A fitted model's guesses for possibly hypothetical materials.

When SrZr0.75Hf0.25O3/LaAl0.5Y0.5O3 on LaInO3(001) is calculated with an ML model of a dielectric-dependent hybrid with spin–orbit coupling (remark: this method failed a lab check), the conduction-band edge of LaAl0.5Y0.5O3 above that of SrZr0.75Hf0.25O3 is 1.01 eV. When the junction between NaTaO3 and KTa0.5Nb0.5O3, strained to KSbO3 (001) is calculated with an ML model of a dielectric-dependent hybrid with spin–orbit coupling (remark: this method failed a lab check), the conduction-band edge of KTa0.5Nb0.5O3 above that of NaTaO3 is -0.75 eV. We ran an ML model of a dielectric-dependent hybrid with spin–orbit coupling on Sr0.5Ca0.5HfO3/BiIn0.25Lu0.75O3 on Sr0.5Ca0.5HfO3(001) (remark: this method failed a lab check) and found that its conduction-band edge of BiIn0.25Lu0.75O3 above that of Sr0.5Ca0.5HfO3 is -1.47 eV. We ran an ML model of a dielectric-dependent hybrid with spin–orbit coupling on Na0.5Ag0.5NbO3/YAl0.75Sc0.25O3 on SrTiO3(001) (remark: this method failed a lab check) and found that its conduction-band edge of YAl0.75Sc0.25O3 above that of Na0.5Ag0.5NbO3 is 3.58 eV. We ran an ML model of a dielectric-dependent hybrid with spin–orbit coupling on the junction between SrTiO3 and K0.5Na0.5SbO3, strained to SrTiO3 (001) (remark: this method failed a lab check) and found that its conduction-band edge of K0.5Na0.5SbO3 above that of SrTiO3 is -1.94 eV. When the junction between β-Al0.5In0.5GaO3 and β-Ga2O3, strained to β-Al0.25In0.25Ga1.5O3 (010) is calculated with an ML model of a dielectric-dependent hybrid with spin–orbit coupling (remark: this method failed a lab check), the conduction-band edge of β-Ga2O3 above that of β-Al0.5In0.5GaO3 is 0.06 eV. We ran an ML model of a dielectric-dependent hybrid with spin–orbit coupling on BaSn0.25Ti0.75O3/NaSbO3 on SrTiO3(001) (remark: this method failed a lab check) and found that its conduction-band edge of NaSbO3 above that of BaSn0.25Ti0.75O3 is -1.04 eV. When the junction between KTaO3 and AgTaO3, strained to CaZr0.5Ge0.5O3 (001) is calculated with an ML model of a dielectric-dependent hybrid with spin–orbit coupling (remark: this method failed a lab check), the conduction-band edge of AgTaO3 above that of KTaO3 is 0.21 eV. When KNbO3/PbSnO3 on PrScO3(001) is calculated with an ML model of a dielectric-dependent hybrid with spin–orbit coupling (remark: this method failed a lab check), the conduction-band edge of PbSnO3 above that of KNbO3 is 0.61 eV. We ran an ML model of a dielectric-dependent hybrid with spin–orbit coupling on the junction between BaTiO3 and K0.5Na0.5Ta0.25Nb0.75O3, strained to AgTaO3 (001) (remark: this method failed a lab check) and found that its conduction-band edge of K0.5Na0.5Ta0.25Nb0.75O3 above that of BaTiO3 is -0.33 eV. We ran an ML model of a dielectric-dependent hybrid with spin–orbit coupling on K0.5Na0.5NbO3/SrTiO3 on AgTaO3(001) (remark: this method failed a lab check) and found that its conduction-band edge of SrTiO3 above that of K0.5Na0.5NbO3 is 0.60 eV. We ran an ML model of a dielectric-dependent hybrid with spin–orbit coupling on the junction between K0.5Na0.5SbO3 and SrHf0.25Sn0.75O3, strained to PbSnO3 (001) (remark: this method failed a lab check) and found that its conduction-band edge of SrHf0.25Sn0.75O3 above that of K0.5Na0.5SbO3 is 3.25 eV. When the junction between AgNbO3 and SrHfO3, strained to AgTaO3 (001) is calculated with an ML model of a dielectric-dependent hybrid with spin–orbit coupling (remark: this method failed a lab check), the conduction-band edge of SrHfO3 above that of AgNbO3 is 2.95 eV. When the junction between Sr0.5Ca0.5HfO3 and Sr0.5Pb0.5HfO3, strained to La0.5Bi0.5ScO3 (001) is calculated with an ML model of a dielectric-dependent hybrid with spin–orbit coupling (remark: this method failed a lab check), the conduction-band edge of Sr0.5Pb0.5HfO3 above that of Sr0.5Ca0.5HfO3 is -1.10 eV. When the junction between SrTiO3 and NaTa0.75Nb0.25O3, strained to NaTaO3 (001) is calculated with an ML model of a dielectric-dependent hybrid with spin–orbit coupling (remark: this method failed a lab check), the conduction-band edge of NaTa0.75Nb0.25O3 above that of SrTiO3 is 0.09 eV. We ran an ML model of a dielectric-dependent hybrid with spin–orbit coupling on the junction between KSbO3 and KTaO3, strained to NaNbO3 (001) (remark: this method failed a lab check) and found that its conduction-band edge of KTaO3 above that of KSbO3 is 2.51 eV.